Properties predicted by machine learning for real and hypothetical materials:

Formula & Space group & Method & Total (electronic + ionic) dielectric constant \\
\hline
Mg₃CoScO₆ & R3̄c & ML-r²SCAN+U & 13 \\
Sr₃Al₂O₆ (tristrontium aluminate) & R3 & ML-r²SCAN and HSE06 & 11 \\
CaAlON & I4̄ & ML-PBEsol+U & 13 \\
AgBi₂SbPd₃S₁₁ & P1̄ & ML-r²SCAN and r²SCAN+rVV10 & 28 \\
KNa₂Mn₃GeBr₁₁ & Pmmn & ML-r²SCAN+U+rVV10 and HSE06 & 11 \\
NaAlSiO₄ & I4̄ & ML-r²SCAN & 5.1 \\
Zn₂GeO₄ (zinc germanate) & P4₁22 & ML-r²SCAN & 11 \\
HgZn₄Se₅ & I4̄ & ML-r²SCAN & 12 \\